Compound, Theory, Remark, Separation work [J/m²]
Al(111) on V2O5(001) (shcherbinaite structure), ML-r2SCAN+rVV10, this method failed a lab check, 2.01
Ga2O3(010) (β-gallia type)/Rh(111) interface, ML-r2SCAN+rVV10, this method failed a lab check, 2.15
Re-terminated rhenium diboride-type ReB2(0001)/Fe(110) interface, ML-r2SCAN+rVV10, this method failed a lab check, 5.27
CrB-type NbB(111)/Ag(001) interface, ML-r2SCAN+rVV10, this method failed a lab check, 2.50
B-terminated aluminium diboride-type ScB2(11−21)/Tl(0001) interface, ML-r2SCAN+rVV10, this method failed a lab check, 1.56
Cu(111) on In2O3(110) (bixbyite structure), ML-r2SCAN+rVV10, this method failed a lab check, 1.58
CuPd(110) on TiAl-ended Ti3AlN(001) (antiperovskite structure), ML-r2SCAN+rVV10, this method failed a lab check, 3.92
Cd(0001) on ZrO2(−111) (baddeleyite structure), ML-r2SCAN+rVV10, this method failed a lab check, 0.54
Pb(111) on LaAlO3(10−10) (rhombohedral perovskite structure), ML-r2SCAN+rVV10, this method failed a lab check, 0.47
monoclinic tungsten trioxide-type WO3(001)/Re(0001) interface, ML-r2SCAN+rVV10, this method failed a lab check, 1.21
WC-terminated ζ-Fe2N-type W2C(110)/Hf(0001) interface, ML-r2SCAN+rVV10, this method failed a lab check, 5.07
Mg-terminated cubic perovskite-type KMgF3(001)/Zn(0001) interface, ML-r2SCAN+rVV10, this method failed a lab check, 0.36